Approximate values from a learned model (not simulated directly)

crystal; space group; theory; maximum ωLO(Γ) [1/cm]
Cs₃MnO(CO₃)(O₂)₂; Cm, monoclinic; ML-r2SCAN; 1476